Estimated by a model fitted to DFT

Within estimated r2SCAN+rVV10, the interface between Zn (0001) and BN (110) (zinc blende type) (remark: this method failed its lab check) is found to have a work of separation of 0.62 J/m².

TmIn₃ (100) (Pm3̄m) grown on Ba₄As₂O (001) (I4/mmm) was studied in estimated r2SCAN+rVV10 (remark: this method failed a lab check: work of separation), where its work of separation equals 0.99 J/m².

BaBr₂ (100) (Pnma) grown on BaTiF₆ (011̄2) (R3̄m) was studied in estimated r2SCAN+rVV10, where its work of separation equals 0.41 J/m².

MgCu₂ (100) (Fd3̄m) grown on HfTe₂ (0001) (P3̄m1) was studied in estimated r2SCAN+rVV10, where its work of separation equals 0.96 J/m².

CoPt (101) (P4/mmm) grown on BeAl₂O₄ (100) (Pnma) was studied in estimated r2SCAN+rVV10 (remark: this method failed a lab check: work of separation), where its work of separation equals 1.96 J/m².

Within estimated r2SCAN+rVV10, I-42m Cu2ZnGeSe4(101) on I-42d CuInSe2(101) is found to have a work of separation of 1.38 J/m².

PdCoO₂ (0001) (R3̄m) grown on Pd₂Ge (101̄0) (P6̄2m) was studied in estimated r2SCAN+rVV10, where its work of separation equals 3.96 J/m².

Within estimated r2SCAN+rVV10, I-42d CuGaSe2(101) on I4/mmm Ca4As2O(103) is found to have a work of separation of 1.18 J/m².